Machine-learning estimates for real and hypothetical materials.

* InP/In0.8125Al0.1875As interface, coherently strained to (001)-oriented InAs0.75Sb0.25: ML-HSE06 with spin–orbit coupling (remark: this method failed a lab check) conduction-band edge of the second layer above that of the first layer -0.2 eV
* In0.25Al0.1875Ga0.5625As/In0.5625Al0.4375As0.875Sb0.125 interface, coherently strained to (001)-oriented GaAs: ML-HSE06 with spin–orbit coupling (remark: this method failed a lab check) conduction-band edge of the second layer above that of the first layer 0.0 eV